Rough figures, taken from calculations and perturbed at random.

As for F on O's site next to interstitial H in theta-Al2O3 (C2/m), the binding energy of the complex (energy released on pairing) for (F_O-H_i)^2- formed from F_O^- + H_i^- with approximate r²SCAN comes out at about 0.06 eV.
Approximate r²SCAN puts the binding energy of the complex (energy released on pairing) for (Mg_Si-H_i)^- formed from Mg_Si^2- + H_i^+ for Mg incorporated on the Si sublattice next to a H interstitial in 4H-SiC (P6_3mc) at 2.58 eV.
In the case of Ga incorporated on the Al sublattice next to Hf incorporated on the Al sublattice in theta-Al2O3, the binding energy of the complex (energy released on pairing) for (Ga_Al-Hf_Al)^- formed from Ga_Al^0 + Hf_Al^- from approximate PBE0 is 0.6 eV.
Approximate r²SCAN binding energy of the complex (energy released on pairing) for (O_As-V_Ga)^0 formed from O_As^+ + V_Ga^- for O incorporated on the As sublattice next to the Ga vacancy in cubic GaAs (remark: v_Ga can rearrange into a lower defect): about 1.60 eV.
Density functional theory with approximate HSE puts the binding energy of the complex (energy released on pairing) for (Al_Si-Li_i)^0 formed from Al_Si^- + Li_i^+ for Al on Si's site next to interstitial Li in diamond cubic Si (Fd-3m) at 1.03 eV.
Note that the approximate HSE binding energy of the complex (energy released on pairing) for Fermi level at the conduction band minimum for Mo incorporated on the W sublattice next to O incorporated on the Se sublattice in 2H-WSe2 is about 0.1 eV.
Result for Ga incorporated on the Sn sublattice next to Ta incorporated on the Sn sublattice in rutile SnO2, approximate PBE0 level, binding energy of the complex (energy released on pairing) for (Ga_Sn-Ta_Sn)^0 formed from Ga_Sn^- + Ta_Sn^+: 0.8 eV.
The short answer is that the approximate HSE binding energy of the complex (energy released on pairing) for (C_Ga-Si_Ga)^+ formed from C_Ga^+ + Si_Ga^+ + e⁻ for C incorporated on the Ga sublattice next to Si incorporated on the Ga sublattice in alpha-GaN is about 0.83 eV.
As for C incorporated on the Si sublattice next to C incorporated on the Si sublattice in β-Si3N4 (P6_3/m), the binding energy of the complex (energy released on pairing) for (C_Si-C_Si)^+ formed from C_Si^0 + C_Si^+ with approximate PBE0 comes out at 0.94 eV.
For Sr incorporated on the Hf sublattice next to Ta incorporated on the Hf sublattice in HfO2 (Pca2_1), the binding energy of the complex (energy released on pairing) for (Sr_Hf-Ta_Hf)^- formed from Sr_Hf^2- + Ta_Hf^+ at the approximate r²SCAN level of theory is about 0.3 eV.
We report the approximate HSE binding energy of the complex (energy released on pairing) for (B_Al-Hf_Al)^- formed from B_Al^0 + Hf_Al^- for B incorporated on the Al sublattice next to Hf incorporated on the Al sublattice in wurtzite AlN as 1.1 eV.
Density functional theory with approximate HSE puts the binding energy of the complex (energy released on pairing) for (Ca_Al-Cu_i)^2- formed from Ca_Al^- + Cu_i^- for Ca incorporated on the Al sublattice next to a Cu interstitial in sapphire (Al2O3) (remark: the host may rearrange around Ca_Al–Cu_i(-2); the host may rearrange around Cu_i(-1)) at about 0.4 eV.
Applied to Ge on Zr's site next to N on O's site in monoclinic ZrO2 (P21/c) (remark: the host may rearrange around N_O(+3)), approximate PBE0 gives the binding energy of the complex (energy released on pairing) for (Ge_Zr-N_O)^3+ formed from Ge_Zr^0 + N_O^3+ as about 2.55 eV.
With the approximate r²SCAN functional, the binding energy of the complex (energy released on pairing) for (O_i-O_i)^2+ formed from O_i^0 + O_i^2+ for the O self-interstitial next to the O self-interstitial in hexagonal La2O3 (P-3m1) (remark: the host may rearrange around O_i(+2)) works out to -0.3 eV.
We consider the Hf vacancy next to a H interstitial in zircon-type HfSiO4 (remark: the host may rearrange around v_Hf–H_i(+2); the host may rearrange around v_Hf(+1)), for which the approximate r²SCAN binding energy of the complex (energy released on pairing) for (V_Hf-H_i)^2+ formed from V_Hf^+ + H_i^+ is 1.34 eV.
For the binding energy of the complex (energy released on pairing) for (N_O-Sr_Zr)^2+ formed from N_O^4+ + Sr_Zr^2- of N incorporated on the O sublattice next to Sr incorporated on the Zr sublattice in monoclinic ZrO2 (P2_1/c), approximate PBE0 yields 2.7 eV.
We report the approximate HSE binding energy of the complex (energy released on pairing) for Fermi level at the valence band maximum for B incorporated on the Si sublattice next to Sn incorporated on the Ge sublattice in zinc-blende Si0.5Ge0.5 (atomically ordered alloy) (remark: B_Si–Sn_Ge(-1) can rearrange into a lower defect; B_Si(-1) can rearrange into a lower defect; Sn_Ge(0) can rearrange into a lower defect) as 0.03 eV.
